W₃Ti in contact with amorphous HfO₂, with 4.5 interfacial O atoms per nm² | ML-r2SCAN (remark: a learned potential made the glass; this method failed a lab check) | effective workfunction Φ_eff 4.0 eV
crystalline Sc3Rh on amorphous HfSiO4 with 2 O/nm² between them | ML-r2SCAN (remark: a learned potential made the glass; this method failed a lab check) | effective workfunction Φ_eff 3.8 eV
Ca₃Cr in contact with amorphous ZrO₂ | ML-r2SCAN (remark: a learned potential made the glass; this method failed a lab check) | effective workfunction Φ_eff 3.6 eV
crystalline NbYN₂ in contact with amorphous Al₂O₃ | ML-r2SCAN (remark: a learned potential made the glass; this method failed a lab check) | effective workfunction Φ_eff 3.3 eV
crystalline Ir₃Pt in contact with amorphous Al₂O₃, with 2 interfacial O atoms per nm² | ML-r2SCAN (remark: a learned potential made the glass; this method failed a lab check) | effective workfunction Φ_eff 5.8 eV
Os₃Ir in contact with amorphous Al₂O₃ | ML-r2SCAN (remark: a learned potential made the glass; this method failed a lab check) | effective workfunction Φ_eff 4.7 eV
Bi₃Mn in contact with amorphous ZrO₂, with 2 interfacial O atoms per nm² | ML-r2SCAN (remark: a learned potential made the glass; this method failed a lab check) | effective workfunction Φ_eff 4.5 eV
crystalline Mo in contact with amorphous ZrO₂ | ML-r2SCAN (remark: a learned potential made the glass; this method failed a lab check) | effective workfunction Φ_eff 4.0 eV
crystalline AgLu in contact with amorphous Al₂O₃, with 2 interfacial O atoms per nm² | ML-r2SCAN (remark: a learned potential made the glass; this method failed a lab check) | effective workfunction Φ_eff 3.4 eV
crystalline Ni₃Ti in contact with amorphous Al₂O₃, with 2 interfacial O atoms per nm² | ML-r2SCAN (remark: a learned potential made the glass; this method failed a lab check) | effective workfunction Φ_eff 4.3 eV
SrNi in contact with amorphous ZrO₂ | ML-r2SCAN (remark: a learned potential made the glass; this method failed a lab check) | effective workfunction Φ_eff 3.6 eV
TcPt in contact with amorphous Al₂O₃ | ML-r2SCAN (remark: a learned potential made the glass; this method failed a lab check) | effective workfunction Φ_eff 4.9 eV
W3Ba on amorphous Al2O3 | ML-r2SCAN (remark: a learned potential made the glass; this method failed a lab check) | effective workfunction Φ_eff 3.3 eV
Ni3Pt on amorphous HfO2 | ML-r2SCAN (remark: a learned potential made the glass; this method failed a lab check) | effective workfunction Φ_eff 4.5 eV
largely disordered Cr₃Zr in contact with amorphous Al₂O₃, with 2 interfacial O atoms per nm² | ML-r2SCAN (remark: a learned potential made the glass; this method failed a lab check) | effective workfunction Φ_eff 3.6 eV
largely disordered Cu₃Ba in contact with amorphous ZrO₂ | ML-r2SCAN (remark: a learned potential made the glass; this method failed a lab check) | effective workfunction Φ_eff 3.5 eV
crystalline Hf3WC4 on amorphous HfO2 | ML-r2SCAN (remark: a learned potential made the glass; this method failed a lab check) | effective workfunction Φ_eff 4.0 eV
Au3Ru on amorphous Al2O3 | ML-r2SCAN (remark: a learned potential made the glass; this method failed a lab check) | effective workfunction Φ_eff 5.0 eV
crystalline ZrAlC₂ in contact with amorphous Al₂O₃, with 4.5 interfacial O atoms per nm² | ML-r2SCAN (remark: a learned potential made the glass; this method failed a lab check) | effective workfunction Φ_eff 3.8 eV
Mo₃Ni in contact with amorphous HfO₂ | ML-r2SCAN (remark: a learned potential made the glass; this method failed a lab check) | effective workfunction Φ_eff 3.9 eV
largely disordered NbLu in contact with amorphous HfO₂ | ML-r2SCAN (remark: a learned potential made the glass; this method failed a lab check) | effective workfunction Φ_eff 3.4 eV
HfSi3 on amorphous HfO2 with 4.5 O/nm² between them | ML-r2SCAN (remark: a learned potential made the glass; this method failed a lab check) | effective workfunction Φ_eff 3.8 eV
TiOs in contact with amorphous ZrO₂ | ML-r2SCAN (remark: a learned potential made the glass; this method failed a lab check) | effective workfunction Φ_eff 3.9 eV
Sr3Ag on amorphous SiO2 | ML-r2SCAN (remark: a learned potential made the glass; this method failed a lab check) | effective workfunction Φ_eff 2.9 eV